Estimates from a network trained on simulations (not simulated directly)

When C18H16O5Cl (P-1) is calculated with ML-r2SCAN+rVV10, the mean electron mass is 8 m_e.